1L WSSe (Se side down) in contact with iridium ditelluride
functional: ML-r²SCAN+rVV10
unrelaxed work of separation: 0.3 J/m²

(10$\bar{1}$) Cu$_{3}$CoCa$_{4}$ surface (Pm, no. 6)
functional: ML-r²SCAN+rVV10
surface energy: 0.8 J/m2